Surrogate-model predictions

With surrogate hybrid DFT (HSE06), we obtain for P on Hf's site next to interstitial F in monoclinic HfO2 in P21/c a binding energy (positive if they attract) (P_Hf(+1) + F_i(-1) → P_Hf–F_i(0)) of 0.91 eV.
Calculations on the nitrogen-copper pair (N_{i}–Cu_{i}) in Mg1 O1 with ML-predicted hybrid DFT (HSE06) yield a binding energy (positive if they attract) (Cu_i(+2) + N_i(+2) → Cu_i–N_i(+4)) of -1.06 eV.
Calculations on Cl on N's site next to Mg on Al's site in wurtzite AlN in P63mc with estimated hybrid DFT (HSE06) yield a binding energy (positive if they attract) (Cl_N(+1) + Mg_Al(-1) → Cl_N–Mg_Al(0)) of 1.04 eV.
Calculations on C on Si's site next to Sn on Si's site in 4H-SiC in P63mc with estimated hybrid DFT (HSE06) yield a binding energy (positive if they attract) (C_Si(0) + Sn_Si(0) → C_Si–Sn_Si(0)) of 0.19 eV.
With ML-estimated hybrid DFT (HSE06), we obtain for migration of the hafnium interstitial in fluorite-type CaF2 in Fm-3m (charge state +2) a migration barrier of 2.17 eV.
With ML-hybrid DFT (HSE06), we obtain for the silicon-lanthanum pair (Si_{Y}–La_{Y}) in cubic Y2O3 a binding energy (positive if they attract) (between neutral defects) of 0.23 eV.
With ML-hybrid DFT (HSE06), we obtain for F on O's site next to interstitial O in monoclinic ZrO2 in P21/c a binding energy (positive if they attract) (F_O(+1) + O_i(-2) → F_O–O_i(-1)) of 1.12 eV.
With surrogate hybrid DFT (HSE06), we obtain for the oxygen-barium pair (O_{Hf}–Ba_{Si}) in hafnon (HfSiO4) a binding energy (positive if they attract) (between neutral defects) of 3.17 eV.
With ML-predicted hybrid DFT (HSE06), we obtain for Si on O's site next to interstitial N in wurtzite ZnO in P63mc a binding energy (positive if they attract) (between neutral defects) of 1.15 eV.
Calculations on the nitrogen-copper pair (N_{i}–Cu_{i}) in α-SnO in P4/nmm with ML-hybrid DFT (HSE06) yield a binding energy (positive if they attract) (Cu_i(+1) + N_i(-1) → Cu_i–N_i(0)) of 0.8 eV.
With surrogate DFT (r2SCAN), we obtain for migration of the hydrogen interstitial in bixbyite In2O3 in Ia-3 (charge state +1) a migration barrier of 0.84 eV.
With surrogate hybrid DFT (HSE06), we obtain for the vacancy-silver pair (Vac_{Ga}–Ag_{Zn}) in Ga1 In1 O4 Zn1 in P2/m (alloy with ordered site occupancy) (remark: shallow levels aren't counted) a transition level above valence band (0/-1) of 1.52 eV.